Learned estimates of DFT results for materials that may not exist

[ML-DFT (r2SCAN)] amorphous SiO2/HfO2 with an oxide layer of 75% La and 25% Ca (remark: a learned potential made the glass; this method failed a lab check; the HfO2 is largely crystalline): ΔVt = -0.736 V
[ML-DFT (r2SCAN)] a-SiO2/a-HfO2 (oxide layer: 50% Ga + 50% Ge) (remark: a learned potential made the glass; this method failed a lab check; the HfO2 is largely crystalline): ΔVt = 0.069 V